Estimates for ideal, clean interfaces

P-3m1 SrMg2N2(0001) on Fm-3m Cs2ZrCl6(111) / ML-r²SCAN+rVV10 / work of separation W_sep 0.3 J/m2
Fm-3m Pb (111)/C2/m CoGe (100) junction / ML-r²SCAN+rVV10 / work of separation W_sep 1.6 J/m2
Pm-3m NbIr3 (111)/R-3m Sb2Te3 (0001) junction / ML-r²SCAN+rVV10 (remark: this method failed a lab check: work of separation) / work of separation W_sep 1.8 J/m2
Zr(0001) on La2SiO5(−101) (X1 oxyorthosilicate structure) / ML-r²SCAN+rVV10 (remark: this method failed a lab check: a work of adhesion's change between two substrates) / work of separation W_sep 1.6 J/m2
Pm-3m TiRe(110) on Pm-3m Ba3SnO(110) / ML-r²SCAN+rVV10 / work of separation W_sep 1.6 J/m2
Fm-3m CoSi2 (110)/P-43m Cu3VS4 (110) junction / ML-r²SCAN+rVV10 (remark: this method failed a lab check: work of separation) / work of separation W_sep 1.3 J/m2
Fm-3m YB12 (111)/I4/mcm CoSn2 (100) junction / ML-r²SCAN+rVV10 / work of separation W_sep 2.3 J/m2
Im-3m Fe(111) on R-3 Ba2BiSbO6(10-14) / ML-r²SCAN+rVV10 (remark: this method failed a lab check: work of separation) / work of separation W_sep 1.8 J/m2